Estimates, from a fitted model

# ML-estimated C12 [GPa]; ML-estimated volume per atom [Å³/atom]; ML-estimated melting point [K]; ML-estimated Debye temperature θ_D [kelvins]; ML-estimated formation enthalpy [eV/atom]
Ni2YbAl [Fm-3m]: 72 15.1 1472 290 -0.50
GaAlNi: 83 14.3 1177 410 -0.45
Rb₀.₉₉Cs₀.₀₁BrO₃: 13.2 18.1 631 220 -0.76
ZnSbPO₂: 37.7 17.5 1091 290 -1.40
Ca₃Be: 18.2 34 953 280 0.05
AgAlS1.2O0.8: 53 17.4 1346 280 -1.42
MnTi₆B₁₁: 101 9.0 2823 1000 -0.96
NiPt3: 208 14.1 1765 280 -0.05
TiMg₂: 29.0 21 1170 410 -0.01
Cd₂OTe: 55 22 1192 160 -0.84
RuTm: 85 18.6 2005 260 -0.49
CoCrTe [#225]: 64 16.7 1344 290 -0.19
AlVO4: 90 11.5 1476 640 -2.80
Hf₀.₉₂₃₁In₀.₀₇₆₉O₁.₉₆₁₅: 162 11.5 2528 450 -3.74
Ti₀.₂₉V₀.₇₁: 112 15.0 1691 320 -0.02
InBF₆: 6.4 13.2 785 280 -2.93